Surrogate-model predictions

- zinc-blende ZnTe, Al substituting for Zn next to a Cr_i interstitial: ML-HSE06 equilibrium binding energy at the valence band's top -0.46 eV
- monoclinic HfO2, C on Hf's site next to interstitial Cu: estimated HSE06 binding energy (attraction positive) for C_Hf(0) + Cu_i(+2) → C_Hf–Cu_i(+2) 1.66 eV
- β-Ga2O3, first-neighbour pair formed by one Zn atom in place of a host Ga atom and an interstitial K atom: estimated HSE06 binding energy for Zn_Ga(-1) + K_i(+1) → Zn_Ga–K_i(0) 0.73 eV
- theta-Al2O3 (C2/m), complex of rhenium at an aluminum site and a carbon atom at an interstitial site: surrogate HSE06 (remark: shallow levels aren't counted) ε(-1/-2) referenced to the valence band edge 5.49 eV
- rutile GeO2 (P42/mnm), first-neighbour pair formed by Mo at a site normally held by Ge and the Ga-on-Ge substitution: ML-predicted HSE06 complex binding energy, Ga_Ge(-1) + Mo_Ge(+2) → Ga_Ge–Mo_Ge(+1) 0.98 eV
- wurtzite ZnO (P63mc), Mg substituting for Zn immediately neighbouring Y on the Zn sublattice: ML-estimated HSE06 pair binding energy (Mg_Zn(0) + Y_Zn(+1) → Mg_Zn–Y_Zn(+1)) 0.01 eV
- ZrO2 (P21/c), +1 state of interstitial Sc atoms, monoclinic: estimated r2SCAN migration barrier 2.38 eV
- wurtzite AlN (P63mc), first-neighbour pair formed by a single H interstitial and Sn occupying one Al site: surrogate HSE06 (remark: shallow levels aren't counted) energy of the +2/0 transition above the valence band top 2.44 eV